Estimated by a model fitted to DFT

| formula | theory | remark | W_sep [J/m²] |
|---|---|---|---|
| TaN(101̄0) (P6̄2m)/monoclinic ScAl₃N₄(010) [wurtzite (11-20)] interface | ML-estimated r²SCAN+rVV10 | this method failed a lab check: work of separation | 2.7 |
| monoclinic Nb₆C₅(110)/trigonal Ge₂Sb₂Te₅(0001) interface | ML-estimated r²SCAN+rVV10 | this method failed a lab check: work of separation | 1.9 |
| H-phase Ti₂AlN(0001)/rhombohedral BaTiO₃(112̄0) interface | ML-estimated r²SCAN+rVV10 | this method failed a lab check: work of separation | 2.6 |
| P6/mmm ZrB2(0001) on Im-3m Li(110) | ML-estimated r²SCAN+rVV10 | - | 3.7 |
| orthorhombic P₂O₅(100)/cubic ZrO₂(110) interface | ML-estimated r²SCAN+rVV10 | - | 0.6 |
| B2 NdZn(110)/monoclinic CuAl(112̄) interface | ML-estimated r²SCAN+rVV10 | - | 2.5 |
| Sr(001)–Ti₅Si₃(101̄0) (Mn5Si3 structure) interface | ML-estimated r²SCAN+rVV10 | this method has passed no lab check, and failed one on pairs that react | 1.7 |
| CoAl(110)–Ti-terminated Ti₅Si₃(101̄1) (Mn5Si3 structure) interface | ML-estimated r²SCAN+rVV10 | this method has passed no lab check, and failed one on pairs that react | 3.5 |